ML estimates for real and hypothetical materials (not simulated directly)

| formula | symmetry | theory | r2SCAN gap with SOC [eV] |
|---|---|---|---|
| Pb4O2SBr2 | C2/m, monoclinic | ML-r2SCAN + SOC | 1.58 |
| lithium strontium protactinium oxide Li3Sr2PaO6 | C2/m, monoclinic | ML-r2SCAN + SOC | 3.50 |